Estimates, from a fitted model

# ML-estimated indentation hardness [GPa]
Ga2AlTiCa is 4.7
GeMo2C is 4.9
magnesium hafnate is 12
Mn4Ge7 is 4.4
Ga2CuMn2 is 4.2
Ni0.9504Co0.0396Pd0.08Se2 is 3.1
Ru3MgC is 7.2
Ta0.16V0.84C is 32
Ta6O7 is 17
Rh8Cu5 is 2.0
Yb0.0064Lu0.0136MgSiN2O0.03 is 16
Co0.01Ni0.99 is 1.1
Tm0.5Dy0.5 is 0.53
Ta0.32W0.68C is 22
NbYb3O7 is 10
Ba3Sb14 is 1.4
Ti0.43Zr0.57B2 is 23
Sn2Al2O7 is 14
Ti0.2W0.8C is 28
Ba2O is 1.2
Zr3AgNdSr is 2.1
TaSr3 is 0.73
Li4HfSi2 is 4.1
orthorhombic NbYb2CeO7 (Cmcm) is 9
WCo2B4 is 14
Ca3Mn3P4 is 4.7
Gd2Sn2S7 (Fd-3m) is 3.6
Fe2Sb is 3.1
NbZrY is 1.9
Pr2Ni2O5 is 7.8
Hf1.8Ti0.2Ge is 9
Ca3Cu2Ge2N6 is 8